Estimated by a model fitted to DFT

wurtzite AlN, vacancy on the N sublattice paired with an empty N lattice site at nearest-neighbour distance; ML-predicted HSE06; complex binding energy, v_N(-1) + v_N(0) → v_N–v_N(-1): 1.25 eV
zinc-blende ZnSe in F-43m, Re on Zn's site next to interstitial Ni; estimated HSE06; binding energy of the neutral pair: 0.41 eV
wurtzite GaN, Mo occupying one Ga site adjacent to a single C interstitial; surrogate HSE06 (remark: shallow levels aren't counted); transition level for +1/0 relative to the VBM: 2.28 eV
hexagonal La2O3 in P-3m1, nearest-neighbour pair of B substituting for La and substitutional Ge on the La site; surrogate HSE06 (remark: shallow levels aren't counted); ε(+2/+1) referenced to the valence band edge: 0.78 eV
SrTiO3, diffusing As interstitials in charge state +5, tetragonal; ML-predicted r2SCAN; rate-limiting migration barrier: 1.9 eV
β-Ga2O3, Mo atom occupying a Ga site beside As at an O site; ML-HSE06; fixed-charge binding energy for As_O(+1) + Mo_Ga(+2) → As_O–Mo_Ga(+3): -0.13 eV
ZrO2 in P21/c, migration of interstitial Sn, monoclinic, charge +2; estimated HSE06; migration barrier: 2.36 eV
zinc-blende GaAs, nearest-neighbour pair of Mg at a site normally held by Ga and one Cu atom in place of a host Ga atom; ML-predicted HSE06; reaction energy gain for Cu_Ga(-1) + Mg_Ga(-1) → Cu_Ga–Mg_Ga(-2): -0.18 eV
alpha-Al2O3 in R-3c, Ag_Al-V_Al pair; ML-HSE06 (remark: shallow levels aren't counted); thermodynamic charge transition level (0/-1) from the valence band: 1.54 eV
Si-I, As on Si's site next to interstitial Cr; ML-estimated HSE06 (remark: shallow levels aren't counted); CBM-referenced depth of ε(+1/0): 0.04 eV
molybdenite (MoS2) in P63/mmc, C on S's site next to Hf on Mo's site; ML-estimated HSE06; binding energy (positive if they attract) (C_S(0) + Hf_Mo(0) → C_S–Hf_Mo(0)): 0.6 eV
bixbyite Y2O3, nearest-neighbor pair of Lu replacing an Y atom and a C_O substitution; surrogate HSE06; fixed-charge binding energy for C_O(0) + Lu_Y(0) → C_O–Lu_Y(0): 0.27 eV
argutite (GeO2), Si_Ge-Mn_i pair; ML-estimated HSE06 (remark: shallow levels aren't counted); +4/+3 ionization level above the VBM: 0.46 eV
wurtzite ZnO, nearest-neighbor pair of interstitial nitrogen and cadmium in place of one zinc atom; ML-estimated HSE06 (remark: shallow levels aren't counted); transition level above valence band (+2/+1): 0.47 eV
LiTaO3 in R3c, B migration by the interstitial mechanism, rhombohedral, charge -1; surrogate r2SCAN; migration barrier: 1.36 eV
zinc-blende InP, P on In's site next to interstitial Cr; ML-estimated HSE06; binding energy (positive if they attract) (P_In(+1) + Cr_i(0) → P_In–Cr_i(+1)): 1.1 eV